the interface of SrZr₀.₇₅Ti₀.₂₅O₃ with Ba₀.₅Sr₀.₅TiO₃, strained to KTaO₃ (001) was studied in an ML model of a dielectric-dependent hybrid with spin–orbit coupling (remark: this method failed a lab check), where its band offset VBM(SrZr₀.₇₅Ti₀.₂₅O₃) − VBM(Ba₀.₅Sr₀.₅TiO₃) equals -0.65 eV. Sr0.5Ca0.5SnO3/AgTaO3 on SrSn0.5Ti0.5O3(001) was studied in an ML model of a dielectric-dependent hybrid with spin–orbit coupling (remark: this method failed a lab check), where its band offset VBM(Sr₀.₅Ca₀.₅SnO₃) − VBM(AgTaO₃) equals -1.27 eV.